Rough figures, taken from calculations and perturbed at random.

For the N-Sn pair (N$_{O}$–Sn$_{Hf}$) in monoclinic hafnium(IV) oxide (remark: some electrons of N_O–Sn_Hf(-3) may be the host's own), we find the approximate PBE0 E$_b$ (positive means attraction) for (N$_{O}$–Sn$_{Hf}$) (q = -3) formed from N$_{O}$ (q = -1) + Sn$_{Hf}$ (q = -2) to be about -0.76 eV.
The predicted E$_{rel}$ (lowest found at r = 4.52 Å, q = -3, zero at the nearest pair) for the C-Ga pair (C$_{O}$–Ga$_{Zr}$) in monoclinic zirconium(IV) oxide, using approximate r2SCAN, is 0.43 eV.
Approximate r2SCAN | V$_{Rh}$-mediated Au$_{Rh}$ diffusion in fcc elemental rhodium (Fm$\bar{3}$m, cubic) | activation energy of diffusion | about 3.9 eV
The predicted ε(0/1−) − E$_v$ for the As-vacancy pair (As$_{C}$–V$_{C}$) in cubic diamond (carbon), using approximate r2SCAN, is about 0.56 eV.
For the E$_c$ − ε(2+/1+) for the F-vacancy pair (F$_{O}$–V$_{Hf}$) in baddeleyite-type hafnium(IV) oxide (remark: the host may rearrange around F_O–v_Hf(+2); a lower state of F_O–v_Hf(+2) may be missing; the host may rearrange around F_O–v_Hf(+1)), the approximate HSE06 value is about 5.25 eV.
Note that the approximate HSE06+SOC CBO (second layer relative to the first layer) for GaAs/In0.4375Al0.5Ga0.0625P on GaAs(001) is 0.2 eV.
